Machine-learning estimates, not calculations

4H-SiC, Cu_C + V_C complex in the +2 charge state; ML-estimated r2SCAN; migration enthalpy 4.31 eV